Crystal, Space group, Functional, Electrical resistivity times electron mean free path (ρ·λ) for transport along the best axis [×10⁻¹⁶ Ω m²]
Al13Ga2, P-1, ML-r2SCAN, 6.67